Calculated results with some random noise added

Ge at an Al site paired with a H interstitial in wurtzite AlN (space group P63mc) was studied in approximate HSE06, where its +2/0 level, VBM-referenced equals 3.09 eV.